Machine-learning estimates, not calculations

I-4 Ni3P(110) on Pm-3m RuAl(110) / estimated r2SCAN+rVV10 / W_sep: 3.45 J/m2
Pm-3n V3Sn(100)/Pbcn Mo2C(111) / estimated r2SCAN+rVV10 / W_sep: 4.58 J/m2
I4/mcm Ni2B(101)/P63/mmc Co(0001) / estimated r2SCAN+rVV10 / W_sep: 4.22 J/m2
P-3m1 La2O2Se(0001) on R-3m CsICl2(11-20) / estimated r2SCAN+rVV10 / W_sep: 0.34 J/m2
I41/amd YVO4(100)/P-3m1 SrMg2N2(0001) / estimated r2SCAN+rVV10 / W_sep: 0.86 J/m2
P63/mmc ZrNi3(10-10)/Pm-3m SrTl(110) / estimated r2SCAN+rVV10 / W_sep: 2.46 J/m2
Immm Rb2PtS2(001) on P-3m1 MgCl2(0001) / estimated r2SCAN+rVV10 / W_sep: 0.23 J/m2
Im-3m K(100)/Pm-3m TiRu(111) / estimated r2SCAN+rVV10 / W_sep: 1.25 J/m2
P63/mmc PtSn(10-11) on I-42d MgGeAs2(001) / estimated r2SCAN+rVV10 (remark: this method failed a lab check: work of separation) / W_sep: 1.94 J/m2
I4/mcm W2B(211)/P6/mmm SrPd5(11-21) / estimated r2SCAN+rVV10 / W_sep: 3.86 J/m2
Pm-3m TbMg(111)/Fd-3m YRh2(111) / estimated r2SCAN+rVV10 / W_sep: 3.53 J/m2
R-3m NaLuS2(10-14)/Fddd Sc2Te3(001) / estimated r2SCAN+rVV10 / W_sep: 0.49 J/m2
Pm-3m TiIr3(111)/Fd-3m LaMg2(111) / estimated r2SCAN+rVV10 / W_sep: 3.4 J/m2
Cmcm NiB(111)/P-3m1 Ag2F(01-11) / estimated r2SCAN+rVV10 / W_sep: 1.75 J/m2
R32 Ni3Se2(01-12) on C2/m Ga2O3(100) / estimated r2SCAN+rVV10 (remark: this method failed a lab check: work of separation) / W_sep: 0.32 J/m2
Pnma SrRuO3(010)/Pnma NaMgF3(010) / estimated r2SCAN+rVV10 (remark: this method failed a lab check: work of separation) / W_sep: 1.86 J/m2
P4/mmm CuAu(110)/Im-3m Nb(110) / estimated r2SCAN+rVV10 / W_sep: 4.01 J/m2
P-43m Cu3VSe4(100)/I-42d ZnSiAs2(100) / estimated r2SCAN+rVV10 / W_sep: 0.45 J/m2
I-42d SiO2(100)/Fddd Ag2SeO4(011) / estimated r2SCAN+rVV10 / W_sep: 1.49 J/m2
Pm-3m KMgF3(100) on I-42d ZnSnAs2(110) / estimated r2SCAN+rVV10 / W_sep: 0.36 J/m2
P4/nmm HfSiS(001) on Cmcm BaPd(111) / estimated r2SCAN+rVV10 / W_sep: 0.96 J/m2
P-3m1 Sb2Te(0001)/P-3m1 Sm2O2S(0001) / estimated r2SCAN+rVV10 (remark: this method failed a lab check: work of separation) / W_sep: 0.4 J/m2
I4/mcm CuAl2(211)/Pnnm PtGe2(110) / estimated r2SCAN+rVV10 / W_sep: 1.75 J/m2
P4/mmm CoPt(001)/Fd-3m SrPd2(110) / estimated r2SCAN+rVV10 / W_sep: 3.18 J/m2